Approximate values: calculated results with some random noise added.

For a system consisting of the S(O)–Zn(Ga) pair in β-gallium oxide, the approximate HSE06 metastable transition level above valence band (+2/+1) is 0.7 eV.
What does approximate HSE06 give for the binding energy (positive if they attract) (between neutral defects) of the S(O)–H(i) pair in beta-gallium oxide? -0.1 eV.
For interstitial nickel diffusion in tetragonal strontium titanate (q = +2) (remark: At the highest saddle the closed shell isn't the lowest electronic state; If the spin changes on the way, to 2 unpaired electrons, the barrier in r2SCAN could be as low as 1.77 eV; If the spin changes on the way, to 2 unpaired electrons, the barrier in HSE06 could be as low as 1.78 eV), the approximate HSE06 migration barrier (in all three dimensions) is about 2.6 eV.
The approximate dielectric-dependent hybrid + SOC prediction for the hole barrier from the first layer into the second of a KTa0.75Sb0.25O3/K0.5Ag0.5Ta0.75Sb0.25O3 heterostructure, strained to PrScO3 (001) is about -0.21 eV.
Going by approximate PBE0, the transition level above valence band (0/-1) for S on O's site next to Zr on Hf's site in monoclinic HfO2 (P21/c) should be about 5.47 eV.
Approximate HSE06 puts the transition level above valence band (+1/-1) for the Hf(La)–O(i) pair in hexagonal lanthanum oxide at 2.1 eV.
Approximate HSE06 + SOC electron barrier from the first layer into the second for In0.1875Al0.625Ga0.1875N/GaN on GaN(0001): about -0.1 eV.
As for the P(N)–V(Ga) pair in gallium nitride (remark: P_N–v_Ga can rearrange into a lower defect), the transition level above valence band (-2/-3) with approximate r2SCAN comes out at about 2.79 eV.
Method: approximate r2SCAN; property: migration barrier (in all three dimensions); structure: interstitial copper diffusion in 3C-silicon carbide (q = +1); value: about 2.1 eV.
